Surrogate-model predictions

Task: estimate the ML-predicted r²SCAN+rVV10 result for an I4/m Nb$_{5}$Se$_{4}$ (110)/Immm Nb$_{3}$B$_{4}$ (001) junction.
Answer: separation work 2.7 J/m^2

Task: estimate the ML-predicted r²SCAN+rVV10 result for a P4/mbm Hf$_{3}$Ge$_{2}$ (100)/I-42d AgInSe$_{2}$ (110) junction (remark: this method failed a lab check: work of separation).
Answer: separation work 2.33 J/m^2

Q: What does ML-predicted r²SCAN+rVV10 give for a P2$_{1}$/m ZrTe$_{3}$ (001)/Pnma LaRhO$_{3}$ (001) junction (remark: this method failed a lab check: work of separation)?
A: The separation work is 0.78 J/m^2.

Q: What does ML-predicted r²SCAN+rVV10 give for a P4/mbm RbAlF$_{4}$ (001)/P2$_{1}$/m TiS$_{3}$ (001) junction?
A: The separation work is 0.13 J/m^2.

Task: estimate the ML-predicted r²SCAN+rVV10 result for a Pm-3n V$_{3}$Si (110)/Im-3m Fe (110) junction.
Answer: separation work 4.8 J/m^2

Q: What does ML-predicted r²SCAN+rVV10 give for a P6$_{3}$/mmc BN (0001)/F-43m YNiBi (110) junction?
A: The separation work is 0.36 J/m^2.

Task: estimate the ML-predicted r²SCAN+rVV10 result for an Im-3m Ra (110)/Pnma NiGe (101) junction.
Answer: separation work 1.82 J/m^2

Task: estimate the ML-predicted r²SCAN+rVV10 result for a P6$_{3}$/mmc Mg (0001)/Pm-3m YAg (100) junction.
Answer: separation work 1.77 J/m^2

Q: What does ML-predicted r²SCAN+rVV10 give for a Pnma PtSi (011)/Cmcm Zr$_{3}$AlN (001) junction?
A: The separation work is 3.45 J/m^2.

Q: What does ML-predicted r²SCAN+rVV10 give for an I4/mmm SrGa$_{4}$ (101)/P-3m1 Nd$_{2}$O$_{3}$ (01-11) junction (remark: this method failed a lab check: work of separation)?
A: The separation work is 1.11 J/m^2.

Q: What does ML-predicted r²SCAN+rVV10 give for a R-3c Ga$_{2}$O$_{3}$ (01-12)/R-3c InBO$_{3}$ (10-11) junction?
A: The separation work is 1.27 J/m^2.

Task: estimate the ML-predicted r²SCAN+rVV10 result for I4/mmm SrO2(001) on Cc Cu2SiS3(010).
Answer: separation work 0.98 J/m^2